# Properties predicted by machine learning (not first-principles results)

Mo3Te2Se7Br10 (P-1)
functional: ML-r²SCAN+rVV10
enthalpy of formation: -0.5 eV/atom